| Crystal | Method | Remark | Result |
|---|---|---|---|
| amorphous Al79As21 oxynitride with 24% N | ML-r²SCAN | a learned potential made the glass | predicted gap with tail states 2.96 eV |
| Ga<sub>0.72</sub>Ge<sub>0.16</sub>As<sub>0.05</sub>Te<sub>0.07</sub> glass | ML-HSE | a learned potential made the glass | predicted gap without tail states 1.76 eV |
| amorphous Si62Al31Ti7 oxynitride with 10% N | ML-r²SCAN | a learned potential made the glass | predicted gap with tail states 2.63 eV |
| As<sub>0.15</sub>Sb<sub>0.06</sub>Te<sub>0.79</sub> glass | ML-r2SCAN+D3 | a learned potential made the glass | predicted gap without tail states 0.87 eV |
| Sb<sub>0.13</sub>Se<sub>0.17</sub>S<sub>0.7</sub> glass | ML-r2SCAN+D3 | a learned potential made the glass | predicted gap without tail states 1.69 eV |
| Sr<sub>0.53</sub>Sc<sub>0.28</sub>Si<sub>0.19</sub>O<sub>1.33</sub> glass | ML-HSE | a learned potential made the glass | predicted gap with tail states 4.78 eV |
| Si<sub>0.11</sub>Te<sub>0.56</sub>Se<sub>0.33</sub> glass | ML-HSE | a learned potential made the glass | predicted gap without tail states 1.54 eV |
| amorphous Si56Mg31Ti13 oxynitride with 7% N | ML-r²SCAN | a learned potential made the glass | predicted gap with tail states 2.72 eV |
| Al<sub>0.61</sub>Si<sub>0.23</sub>Y<sub>0.16</sub>O<sub>1.61</sub> glass | ML-HSE | a learned potential made the glass | predicted gap with tail states 5.49 eV |
| amorphous Mg43Sb34Ti23 oxynitride with 38% N | ML-r²SCAN | a learned potential made the glass | predicted gap with tail states 2.18 eV |
| As<sub>0.35</sub>Se<sub>0.19</sub>S<sub>0.46</sub> glass | ML-HSE | a learned potential made the glass | predicted gap without tail states 2.52 eV |
| Si<sub>0.11</sub>As<sub>0.08</sub>Sb<sub>0.35</sub>Te<sub>0.29</sub>Se<sub>0.17</sub> glass | ML-HSE | a learned potential made the glass | predicted gap without tail states 1.49 eV |
| amorphous Ta52Nb26Al22 oxynitride with 20% N | ML-r²SCAN | a learned potential made the glass | predicted gap with tail states 2.57 eV |
| amorphous Al60Ta40 oxynitride with 10% N | ML-HSE | a learned potential made the glass | predicted gap with tail states 4.21 eV |
| Ge<sub>0.11</sub>Si<sub>0.2</sub>S<sub>0.69</sub> glass | ML-r2SCAN+D3 | a learned potential made the glass | predicted gap without tail states 2.68 eV |
| Si<sub>0.06</sub>Sb<sub>0.29</sub>Se<sub>0.65</sub> glass | ML-HSE | a learned potential made the glass | predicted gap without tail states 1.89 eV |
| Si<sub>0.61</sub>Y<sub>0.29</sub>Al<sub>0.1</sub>O<sub>1.8</sub> glass | ML-r²SCAN | a learned potential made the glass | predicted gap with tail states 4.71 eV |
| Ge<sub>0.14</sub>As<sub>0.34</sub>Te<sub>0.43</sub>S<sub>0.09</sub> glass | ML-HSE | a learned potential made the glass | predicted gap without tail states 1.50 eV |
| Ti<sub>0.64</sub>Al<sub>0.29</sub>Si<sub>0.07</sub>O<sub>1.86</sub> glass | ML-HSE | a learned potential made the glass | predicted gap with tail states 4.01 eV |
| silicon lanthanum oxynitride glass (La/(Si+La) = 0.14, N/(N+O) = 0.22) | ML-r²SCAN | a learned potential made the glass | predicted gap with tail states 3.51 eV |
| amorphous Si30As25Te45 | ML-HSE | a learned potential made the glass | predicted gap without tail states 1.68 eV |
| amorphous Ti41Ta35Te24 oxide | ML-r²SCAN | a learned potential made the glass | predicted gap with tail states 2.82 eV |
| amorphous As82Ta10Al8 oxynitride with 37% N | ML-HSE | a learned potential made the glass | predicted gap with tail states 3.11 eV |
| Y<sub>0.39</sub>Ti<sub>0.33</sub>Ta<sub>0.28</sub>O<sub>1.94</sub> glass | ML-r²SCAN | a learned potential made the glass | predicted gap with tail states 3.37 eV |
| amorphous S85Y15 oxide | ML-HSE | a learned potential made the glass | predicted gap with tail states 5.55 eV |
| Si<sub>0.92</sub>Sr<sub>0.08</sub>O<sub>1.92</sub> glass | ML-HSE | a learned potential made the glass | predicted gap with tail states 5.65 eV |
| Ta<sub>0.17</sub>Ge<sub>0.42</sub>Te<sub>0.41</sub> glass | ML-r2SCAN+D3 | a learned potential made the glass | predicted gap without tail states 1.29 eV |
| Ga<sub>0.33</sub>Ge<sub>0.15</sub>Se<sub>0.52</sub> glass | ML-r2SCAN+D3 | a learned potential made the glass | predicted gap without tail states 1.85 eV |
| amorphous As71Ti29 oxide | ML-HSE | a learned potential made the glass | predicted gap with tail states 4.29 eV |
| Ge<sub>0.4</sub>Sb<sub>0.12</sub>Te<sub>0.4</sub>Se<sub>0.08</sub> glass | ML-r2SCAN+D3 | a learned potential made the glass | predicted gap without tail states 1.00 eV |
| Ga<sub>0.27</sub>Ge<sub>0.33</sub>Si<sub>0.14</sub>S<sub>0.26</sub> glass | ML-HSE | a learned potential made the glass | predicted gap without tail states 1.90 eV |
| Si<sub>0.78</sub>Al<sub>0.15</sub>Ta<sub>0.07</sub>O<sub>1.96</sub> glass | ML-HSE | a learned potential made the glass | predicted gap with tail states 5.44 eV |